A fitted model's guesses for known or invented materials (not simulated directly)

## amorphous Al2O3 with a Ga3La overlayer
ML-DFT-r2SCAN results
remark: a learned potential made the glass
unrelaxed work of separation: 1.59 J/m²

## amorphous HfO2 with a Ru3Sr overlayer, interfacial oxygen 4.5 nm⁻²
ML-DFT-r2SCAN results
remark: a learned potential made the glass
unrelaxed work of separation: 2.76 J/m²

## crystalline Pd on amorphous HfO2
ML-DFT-r2SCAN results
remark: a learned potential made the glass
unrelaxed work of separation: 1.11 J/m²

## amorphous HfSiO4 with a Co3Pb overlayer, interfacial oxygen 7 nm⁻²
ML-DFT-r2SCAN results
remark: a learned potential made the glass
unrelaxed work of separation: 1.22 J/m²

## amorphous Al2O3 with a NiOs overlayer, interfacial oxygen 2 nm⁻²
ML-DFT-r2SCAN results
remark: a learned potential made the glass
unrelaxed work of separation: 1.78 J/m²

## amorphous SiO2 with a Ba3Zr overlayer
ML-DFT-r2SCAN results
remark: a learned potential made the glass
unrelaxed work of separation: 2.95 J/m²

## amorphous Al2O3 with a crystalline Si3W overlayer
ML-DFT-r2SCAN results
remark: a learned potential made the glass
unrelaxed work of separation: 1.49 J/m²

## crystalline Ti3TaC4 on amorphous HfO2 with 2 O/nm² between them
ML-DFT-r2SCAN results
remark: a learned potential made the glass
unrelaxed work of separation: 3.18 J/m²